Predictions of a model fitted to DFT (not simulated directly).

Pt2YGe in Cmcm | ML-r²SCAN | least unscreened plasma energy over polarisations 2.83 eV
AuHf2Mn in P4/mmm, tetragonal | ML-r²SCAN | least unscreened plasma energy over polarisations 3.28 eV
Cr4FGa2Zn2 in C2/m, monoclinic | ML-r²SCAN | least unscreened plasma energy over polarisations 1.36 eV
ordered SrAl0.5Ga1.5 in Fmmm, orthorhombic | ML-r²SCAN | least unscreened plasma energy over polarisations 2.62 eV